Estimates, from a fitted model

# ML-estimated lattice thermal conductivity [W/mK]; ML-estimated thermal conductivity [W/(m K)]
SnCdSb$_{2}$: 2.74 3.41
Cd$_{14}$SrNa$_{3}$Sb$_{2}$P$_{9}$: 0.95 1.34
Tl$_{0.0098}$K$_{0.0002}$Bi$_{2}$TeSe$_{2}$ (R$\bar{3}$m): 0.98 0.98
CdAg2Te2: 0.329 0.376
Ti$_{3}$GeO$_{8}$: 5.2 4.51
Eu$_{0.72}$Sr$_{0.24}$Os$_{4}$Ga$_{11.94}$: 2.58 4.15
CoSi$_{0.99}$Ge$_{0.01}$: 9.8 7.6
MoNbSi: 17.0 16.2
MnRh$_{4}$Fe (P6/mmm): 8.2 29.7
TiCr2NiTeO5: 6.7 3.00
Ca$_{0.8836}$Sr$_{0.0564}$Fe$_{4}$Sb$_{12.08}$: 1.59 1.78
Cu$_{0.01}$Bi$_{2}$Te$_{2.72}$Se$_{0.28}$ (R$\bar{3}$m): 0.78 1.01
Fe4P1.2Sb10.8Sr0.85: 1.78 1.85
Zn8Nb2Se13: 3.14 1.71
SmCo4Sb12: 1.94 3.51
Nd6MnSi2Se14: 0.88 0.86